Surrogate-model predictions

Compound, System, Functional, Result
wurtzite GaN, boron atom occupying a gallium site next to an antimony atom occupying a gallium site, ML-predicted HSE06, pair binding energy for a Fermi level at the conduction band's bottom 0.23 eV
quartz-type GeO2, sulfur replacing an oxygen atom beside phosphorus substituting for germanium, estimated HSE06, binding energy for E_F pinned at mid-gap -0.08 eV
cubic diamond (C), 1NN complex of one N atom in place of a host C atom with K at an interstitial site, ML-estimated HSE06, association energy for N_C(+1) + K_i(+1) → N_C–K_i(+2) -1.07 eV
tetragonal SrTiO3, complex of the Cu-on-Sr substitution and a single N interstitial at nearest-neighbour separation, ML-HSE06, energy gain upon Cu_Sr(-1) + N_i(+1) → Cu_Sr–N_i(0) 0.94 eV
romarchite (SnO), C substituting for O as a nearest neighbour of K on the Sn sublattice, surrogate HSE06, binding energy (Fermi level at the conduction band's bottom) -0.12 eV
2H-WSe2, Fe interstitial beside substitutional C on the W sublattice, ML-predicted HSE06, binding energy (positive if they attract) (between neutral defects) 2.56 eV
theta-Al2O3, vacancy on the Al sublattice adjacent to Ba on the Al sublattice, ML-HSE06, binding energy (positive if they attract) (Ba_Al(-1) + v_Al(-3) → Ba_Al–v_Al(-4)) -0.43 eV
β-Ga2O3, Mo at a site normally held by Ga and the F interstitial on neighbouring sites, surrogate HSE06, "energy lowering upon pairing, Mo_Ga(0) + F_i(-1) → Mo_Ga–F_i(-1) 0.28 eV"
diamond cubic Si, Zn substituting for Si immediately neighbouring Nb substituting for Si, surrogate HSE06, binding energy for Nb_Si(+1) + Zn_Si(-1) → Nb_Si–Zn_Si(0) 1.21 eV
baddeleyite (ZrO2), substitutional Ga on the Zr sublattice paired with Mo at a Zr site, surrogate HSE06, binding energy (positive if they attract) (Ga_Zr(-1) + Mo_Zr(-1) + e⁻ → Ga_Zr–Mo_Zr(-3)) -0.05 eV
4H-SiC, substitutional B on the Si sublattice next to F substituting for C, ML-estimated HSE06, binding energy for B_Si(-1) + F_C(+2) → B_Si–F_C(+1) 2.53 eV
c-BN, B atom at an interstitial site beside a Sb atom occupying a B site, estimated HSE06, binding energy (positive if they attract) (between neutral defects) 3.13 eV
zinc-blende GaP, O in place of one P atom beside Mg substituting for Ga, surrogate HSE06, binding energy with pair and constituents neutral 2.76 eV
polar orthorhombic HfO2, nearest-neighbor pair of interstitial K and N replacing an O atom, estimated HSE06, energy released by the reaction N_O(+3) + K_i(+1) → N_O–K_i(+4) -0.24 eV
"In0.5Ga0.5As, with In and Ga in alternate (001) planes (the real alloy is mostly random)", W substituting for Ga with S on the As sublattice as its nearest neighbour, ML-estimated HSE06, binding energy evaluated at the conduction band's bottom 0.07 eV
2H-MoS2, "extra, interstitial copper atom beside lanthanum substituting for molybdenum", estimated HSE06, binding energy with the Fermi level at mid-gap 0.6 eV